Machine-learning estimates, not calculations

compound	functional	ideal work of separation (W_sep) [J/m²]
C2221 Y3TaO7(100) on P21/m Zn3Mo2O9(001)	ML-predicted r2SCAN+rVV10	1.1
cubic ZrRh₃(111) on a tetragonal PaAs₂(001) substrate	ML-predicted r2SCAN+rVV10	3.17